Output of a DFT surrogate for materials that may not exist

TiNi6Zn5 in Immm was studied in ML-DFT (r2SCAN), where its Young's modulus equals 185 GPa.
Within ML-r2SCAN shifted to the HSE06 gap, tetragonal DyAcBa3As2SeO8 in #107 is found to have an efficiency of an ideal solar cell 0.5 μm thick by direct absorption of 2 %.